Machine-learning estimates for real and hypothetical materials (not simulated directly).

ML-r2SCAN+rVV10 run on monoclinic TlSnBrF2 in P2_1/m, (101)-oriented surface, from the bulk band edges finished: VBM depth below vacuum = 5.93 eV
ML-DFT-r2SCAN run on a-GeAlOxNy (Ge:Al = 81:19, O:N = 83:17) (remark: a learned potential made the glass) finished: formation energy E_f = -1.98 eV/atom
ML-r2SCAN+rVV10 run on monolayer HfSe2/TiN(100) interface finished: energy per unit area to separate the interface into unrelaxed slabs = 0.90 J/m²
ML-r2SCAN with HSE06's shift run on a-ZrLuOxNy (Zr:Lu = 50:50, O:N = 50:50) (remark: a learned potential made the glass; this method failed a lab check) finished: estimated E_g (Tauc) = 3.07 eV
an ML model of an optimally tuned hybrid run on rhombohedral BSeO4F in R3 finished: estimated band gap E_g = 8.81 eV
ML-DFT-r2SCAN run on cubic Pt3Sb2S2 in I2_13 finished: plasma frequency = 2.67 eV
ML-DFT-r2SCAN run on cubic LiLaPdSn in F-43m finished: effective mass of electrons = 0.53 m_e
ML-r2SCAN+rVV10 with HSE06 band edges run on Pb(111) on Li3PO4(110) (lithiophosphate structure) finished: n-type SBH = 4.71 eV
ML-DFT-r2SCAN run on triclinic BP7O10N6 in P1 finished: static dielectric constant = 5.33
ML-r2SCAN+rVV10 run on tetragonal ordered Mg0.5Zn0.5Te in P-4m2, (100)-oriented surface finished: γ_surf = 0.44 J/m²
ML-DFT-r2SCAN run on a-La0.67Sr0.23Si0.1O1.435 (remark: a learned potential made the glass) finished: formation energy E_f = -3.33 eV/atom
ML-DFT-r2SCAN run on rhombohedral Gd6WO12 in R-3, neutral vacancy on the tungsten sublattice, W-rich growth conditions finished: E_f = 15.85 eV